Approximate values from a learned model

Compound  Theory  W$_{ad}$ (unrelaxed) [J m-2]
monolayer BiOCl on Al(111)  ML-r2SCAN+rVV10  0.26
NiSi$_2$ (110)/GeS monolayer junction  ML-r2SCAN+rVV10  0.62
Ga (010)/SnSe$_2$ monolayer junction  ML-r2SCAN+rVV10  4.60
Ru (10$\bar{1}$0)/GaTe monolayer junction  ML-r2SCAN+rVV10  1.61